Output of a DFT surrogate for materials that may not exist (not first-principles results):

| Crystal | Symmetry | Method | Result |
|---|---|---|---|
| monoclinic Sc<sub>2</sub>HAsS<sub>4</sub>·6H<sub>2</sub>O | Cc | ML-HSE06 | high-frequency dielectric constant 3.15 |
| monoclinic LiMgAlS<sub>3</sub> | Cc | ML-r2SCAN | ε<sub>∞</sub> (r2SCAN) 3.88 |
| orthorhombic ZrVO<sub>4</sub>F | P222<sub>1</sub> | ML-HSE06 | high-frequency dielectric constant 3.73 |
| orthorhombic SrCeSe<sub>3</sub> | Pnma | ML-HSE06 | high-frequency dielectric constant 8.2 |
| K2Fe2Nb2P4O16(OH)2 | P-1 | ML-HSE06 | high-frequency dielectric constant 3.09 |
| rhombohedral NaLi<sub>2</sub>Sb<sub>3</sub>O<sub>9</sub> | R3c | ML-r2SCAN | ε<sub>∞</sub> (r2SCAN) 3.73 |
| ZnSiP2 | Pna21 | ML-r2SCAN | high-frequency dielectric constant 9.4 |
| MgZnSe2 | P3m1 | ML-HSE06 | high-frequency dielectric constant 5.10 |
| orthorhombic Pt<sub>3</sub>SnO<sub>8</sub> | Immm | ML-r2SCAN | ε<sub>∞</sub> (r2SCAN) 7.74 |
| RaSiO3 | Cmmm | ML-HSE06 | high-frequency dielectric constant 2.77 |
| In7ScO12 | P-1 | ML-r2SCAN | high-frequency dielectric constant 4.31 |
| orthorhombic BaMnF<sub>5</sub> | P2<sub>1</sub>2<sub>1</sub>2<sub>1</sub> | ML-r2SCAN+U and HSE06 | high-frequency dielectric constant 2.43 |
| SbV3O9 | Cc | ML-HSE06 | high-frequency dielectric constant 3.81 |
| rhombohedral La<sub>4</sub>AgBiTe<sub>6</sub>S<sub>2</sub> | R3m | ML-r2SCAN and r2SCAN+rVV10 | high-frequency dielectric constant 9.7 |
| triclinic BaYAl<sub>8</sub>Te<sub>10</sub>Se<sub>4</sub> | P-1 | ML-HSE06 | high-frequency dielectric constant 6.05 |
| SrScCuS3 | Cmcm | ML-HSE06 | high-frequency dielectric constant 6.19 |